These calculated values have been blurred a little, so none is exact

diamond cubic Si (Fd-3m), Ge in place of one Si atom next to substitutional N on the Si sublattice by approximate HSE06 => neutral binding energy 0.6 eV
wurtzite ZnO (P63mc), missing Zn atom paired with a H interstitial by approximate HSE06 => defect-pair binding energy for v_Zn(-2) + H_i(+1) → v_Zn–H_i(-1) 2.6 eV
α-quartz SiO2, nitrogen at an oxygen site beside nitrogen at an oxygen site by approximate HSE06 (remark: the host may rearrange around N_O–N_O(0); N_O–N_O(0) may not be converged) => binding energy associated with N_O(0) + N_O(0) → N_O–N_O(0) 1.22 eV
cubic diamond (C), nearest-neighbor pair of B substituting for C and substitutional As on the C sublattice by approximate HSE06 => binding energy (positive if they attract) (As_C(+1) + B_C(-1) → As_C–B_C(0)) 1.1 eV
ZnTe (F-43m), Al_Zn-P_Te complex by approximate HSE06 => Fermi-level-dependent binding energy at the valence band's top 0.39 eV
rutile GeO2, As_Ge-Si_Ge pair by approximate HSE06 => binding energy when E_F lies at mid-gap 0.6 eV
bulk 2H-WS2, Cl_S-N_S pair by approximate HSE06 => binding energy (positive if they attract) (between neutral defects) 1.19 eV
InGaZnO4 (P2/m), nearest-neighbor pair of a Li_Zn substitution and an Al_Zn substitution, an ordered alloy by approximate HSE06 => binding energy (positive if they attract) (between neutral defects) 2.55 eV